This document contains no calculations or measurements, only machine-learned estimates of what each named method would give. Some random noise has been added.

Turning to the W(110)/PtCoO2(11-20) (delafossite structure) interface after the addition of Cl at 2/3 monolayer coverage (remark: this method has passed no lab check, and failed one on pairs that react), the surrogate r2SCAN+rVV10 relaxed work of separation amounts to 0.7 J/m².
Based on surrogate r2SCAN+rVV10, the relaxed separation work (lower of the values for leaving the impurity on the film or on the substrate) for an overlayer of Be(0001) on rhombohedral MoB2-type MoB2(10-14) with 4.3 atoms/nm² of O at the buried interface (remark: this method has passed no lab check, and failed one on pairs that react) is estimated at 2.3 J/m².
With surrogate r2SCAN, the relaxed separation work (lower of the values for leaving the impurity on the film or on the substrate) for a film of W(110) on CaF2(111) (fluorite structure) with S at 11.8 atoms per nm² at the interface (remark: not checked against measurements) is 0.0 J/m².
For a system consisting of a layer of Ag(111) on a substrate of Ca-ended CaTiO3(010) (orthorhombic perovskite structure) with C impurities at 6.9e14 cm⁻² sandwiched between them (remark: not checked against measurements), the surrogate r2SCAN relaxed work of separation (cost per unit area of detaching the film, with the impurity on the more favourable face) is 0.69 J/m2.
In surrogate r2SCAN+rVV10, the relaxed work of separation (cost per unit area of detaching the film, with the impurity on the more favourable face) associated with the Ni(111)/MnP-type NiGe(210) stack with C at a coverage of 1/4 ML between the layers (remark: this method has passed no lab check, and failed one on pairs that react) is about 2.4 J/m².
Density functional theory with surrogate r2SCAN puts the relaxed separation work (lower of the values for leaving the impurity on the film or on the substrate) for the Cu(001)/rock salt-type TaN(110) boundary decorated with an amount of F equivalent to 0.38 ML (remark: not checked against measurements) at about 0.37 J/m².
